{"compound": "KNb0.5Sb0.5O3/PbHfO3 on LaInO3(001)", "method": "an ML model of a dielectric-dependent hybrid + spin-orbit coupling", "remark": "this method failed a lab check", "electron barrier from the first layer into the second [eV]": 0.44}